Estimates from a network trained on simulations for known or invented materials (not calculations):

Cu1 Li1 N1 [F-43m, cubic], at 300 kelvin / ML-r2SCAN meta-GGA / frequency ω at which the normalized cumulative κL reaches 90% 222 1/cm
I6 O18 Rb2 Ti1 [R-3, rhombohedral], at 300 kelvin / ML-r2SCAN meta-GGA / frequency ω at which the normalized cumulative κL reaches 90% 198 1/cm
Ca2 Hf1 O6 Sn1 [P2_1/c, monoclinic], at 300 kelvin / ML-r2SCAN meta-GGA / frequency ω at which the normalized cumulative κL reaches 90% 208 1/cm
As2 Fe3 Na5 O10 [P1, triclinic], at 300 kelvin / ML-r²SCAN+U / frequency ω at which the normalized cumulative κL reaches 90% 175 1/cm
cobalt metaphosphate (CoP2O6) [C2/c, monoclinic], at 300 kelvin / ML-r2SCAN meta-GGA / frequency ω at which the normalized cumulative κL reaches 90% 330 1/cm
Cs1 O2 Sc1 [Fd-3m, cubic], at 300 kelvin / ML-r2SCAN meta-GGA / frequency ω at which the normalized cumulative κL reaches 90% 370 1/cm
Ca5CrSi6O18 [P-1], at 300 K / ML-r²SCAN+U / frequency ω at which the normalized cumulative κL reaches 90% 261 1/cm
ordered Cd0.8Hg0.2S [R3m, rhombohedral], at 300 kelvin / ML-r2SCAN meta-GGA / frequency ω at which the normalized cumulative κL reaches 90% 104 1/cm
As12 Be2 Cd1 P2 Sr3 [P-3m1, trigonal], at 300 kelvin / ML-r2SCAN meta-GGA / frequency ω at which the normalized cumulative κL reaches 90% 123 1/cm
Fe4 In1 Li1 O8 [P-1, triclinic], at 300 kelvin / ML-r2SCAN meta-GGA / frequency ω at which the normalized cumulative κL reaches 90% 151 1/cm
Pu1 S6 Th2 [C2/m, monoclinic], at 300 kelvin / ML-r²SCAN+rVV10 / frequency ω at which the normalized cumulative κL reaches 90% 91 1/cm
As1 Mn1 Se3 [R-3, rhombohedral], at 300 kelvin / ML-r²SCAN+rVV10 / frequency ω at which the normalized cumulative κL reaches 90% 82 1/cm